{"compound": "Sc5Al", "space_group": "P4/mmm, tetragonal", "method": "ML-DFT-r2SCAN", "stiffness matrix element C44 [GPa]": 61.4}
{"compound": "Hf3Hg", "space_group": "I4/mmm, tetragonal", "method": "ML-DFT-r2SCAN", "ε2 at 3 eV excluding the intraband (Drude) term": 14.2}
{"compound": "H3BN2", "space_group": "P21/c", "method": "ML-DFT-r2SCAN", "polaron effective mass mp* (holes) [m_0]": 7.0}
{"compound": "K3Rb4Hg2Se3O9F15", "space_group": "P6_3/mmc, hexagonal", "method": "ML-DFT-r2SCAN", "band gap pressure coefficient [meV/GPa]": 16}